Machine-learning estimates, not calculations

Compound & Functional & Remark & Work of separation [J/m²] \\
\hline
film of hexagonal VB$_{2}$(10$\bar{1}$2) on cubic KBr(100) & ML-predicted r2SCAN+rVV10 & this method failed a lab check: work of separation & 0.72 \\
film of cubic Cu(100) on orthorhombic SrZrO$_{3}$(010) & ML-predicted r2SCAN+rVV10 & this method failed a lab check: work of separation & 1.38 \\
P6/mmm VB2(10-11) on Fm-3m PrH2(110) & ML-predicted r2SCAN+rVV10 & - & 1.85 \\
I4/m Hf5Te4(110) on Fm-3m BaF2(111) & ML-predicted r2SCAN+rVV10 & this method failed a lab check: work of separation & 0.64 \\
film of cubic Mg$_{3}$NF$_{3}$(100) on tetragonal SnO(001) & ML-predicted r2SCAN+rVV10 & - & 0.32 \\
film of tetragonal Pt$_{2}$Si(101) on hexagonal Tb(10$\bar{1}$0) & ML-predicted r2SCAN+rVV10 & - & 3.85 \\
film of orthorhombic Pd$_{3}$B(001) on rhombohedral Bi$_{3}$Se$_{4}$(0001) & ML-predicted r2SCAN+rVV10 & - & 1.24 \\
Cmc21 Bi2SiO5(100) on Fm-3m Li2Te(111) & ML-predicted r2SCAN+rVV10 & - & 0.88 \\
film of hexagonal Zr(0001) on hexagonal CrSb(10$\bar{1}$0) & ML-predicted r2SCAN+rVV10 & - & 3.01 \\
P4/mbm Nb3B2(110) on I4/mcm Zr2Si(101) & ML-predicted r2SCAN+rVV10 & - & 4.47 \\
film of tetragonal Mo$_{2}$B(211) on cubic Pb(100) & ML-predicted r2SCAN+rVV10 & - & 2.03 \\
film of cubic HgPo(100) on rhombohedral As(0001) & ML-predicted r2SCAN+rVV10 & - & 0.49 \\
film of hexagonal Nb$_{2}$AlC(0001) on cubic TbAs(100) & ML-predicted r2SCAN+rVV10 & - & 2.59 \\
Pm-3m FeNi3(100) on P-3m1 Ti2O(0001) & ML-predicted r2SCAN+rVV10 & - & 6.28 \\
film of cubic ThN(111) on cubic Nb$_{3}$Sn(111) & ML-predicted r2SCAN+rVV10 & - & 3.01 \\
film of monoclinic Ir$_{4}$Si$_{5}$(001) on orthorhombic NiGe(101) & ML-predicted r2SCAN+rVV10 & - & 2.83 \\
film of orthorhombic Nb$_{5}$B$_{6}$(010) on orthorhombic BaPd(010) & ML-predicted r2SCAN+rVV10 & - & 2.11 \\
I4/mmm Pt2Si(100) on P42/ncm AuBr(001) & ML-predicted r2SCAN+rVV10 & this method failed a lab check: work of separation & 0.52 \\
film of cubic PdAs$_{2}$(100) on cubic Mo(110) & ML-predicted r2SCAN+rVV10 & - & 3.45 \\
film of trigonal CdAs$_{2}$O$_{6}$(10$\bar{1}$1) on triclinic Te$_{3}$SeO$_{8}$(001) & ML-predicted r2SCAN+rVV10 & - & 0.65 \\
I4/mmm Y2BiO2(101) on Pnnm InS(010) & ML-predicted r2SCAN+rVV10 & this method failed a lab check: work of separation & 1.51 \\
film of rhombohedral CaMgC$_{2}$O$_{6}$(10$\bar{1}$1) on TiO$_{2}$(101) (P4$_{2}$/mnm) & ML-predicted r2SCAN+rVV10 & - & 0.65 \\
film of orthorhombic ZnCl$_{2}$(110) on orthorhombic Cu$_{2}$CdSiS$_{4}$(110) & ML-predicted r2SCAN+rVV10 & - & 0.33 \\
P42/mnm IrO2(100) on I4/mmm In(110) & ML-predicted r2SCAN+rVV10 & - & 2.47 \\